A fitted model's guesses for possibly hypothetical materials (not calculations):

zinc tin arsenide (100) [I-42d] on a Ba2ZnN2 (001) [I4/mmm] substrate, fit 3; ML-r²SCAN+rVV10 with HSE06 band edges; valence band offset ΔE_v (positive if lower in Ba2ZnN2) 0.18 eV
P-3m1 MgCl2(0001) on P42/mnm SnO2(101), fit 2; ML-r²SCAN+rVV10 with HSE06 band edges; valence band offset ΔE_v (positive if lower in SnO2) -0.68 eV
CuBS2 (110) [I-42d] on an indium arsenide (110) [F-43m] substrate; ML-r²SCAN+rVV10 with HSE06 band edges; valence band offset ΔE_v (positive if lower in InAs) -0.60 eV
yttrium oxyorthogermanate (20-1) [C2/c] on a GeAsSe (001) [Pnna] substrate; ML-r²SCAN+rVV10 with HSE06 band edges; valence band offset ΔE_v (positive if lower in GeAsSe) -1.46 eV
zinc oxide (0001)A [P63mc] on a lanthanum oxysulfide (01-11) [P-3m1] substrate; ML-r²SCAN+rVV10 with HSE06 band edges; valence band offset ΔE_v (positive if lower in La2O2S) -0.42 eV
P4/nmm CaHBr(001) on P3121 GeO2(10-11); ML-r²SCAN+rVV10 with HSE06 band edges; valence band offset ΔE_v (positive if lower in GeO2) 2.33 eV
R-3m NaHoS2(10-14) on P41212 TeO2(110); ML-r²SCAN+rVV10 with HSE06 band edges (remark: 4f levels left out); valence band offset ΔE_v (positive if lower in TeO2) 0.94 eV
Ge2As2Te5 (0001) [P-3m1] on a barium stannate (110) [Pm-3m] substrate; ML-r²SCAN+rVV10 with HSE06 band edges; valence band offset ΔE_v (positive if lower in BaSnO3) 2.56 eV
germanium telluride (100) [Fm-3m] on an alumina (01-12) [R-3c] substrate; ML-r²SCAN+rVV10 with HSE06 band edges; valence band offset ΔE_v (positive if lower in Al2O3) 4.26 eV
Fm-3m SrTe(100) on P42/nmc HfO2(001), fit 2; ML-r²SCAN+rVV10 with HSE06 band edges; valence band offset ΔE_v (positive if lower in HfO2) 3.94 eV
KAs (001) [P212121] on a beryllium selenide (110) [F-43m] substrate; ML-r²SCAN+rVV10 with HSE06 band edges; valence band offset ΔE_v (positive if lower in BeSe) 3.09 eV
NaHoS2 (10-14) [R-3m] on a silicon carbide (111)A [F-43m] substrate, fit 2; ML-r²SCAN+rVV10 with HSE06 band edges (remark: 4f levels left out); valence band offset ΔE_v (positive if lower in SiC) -1.03 eV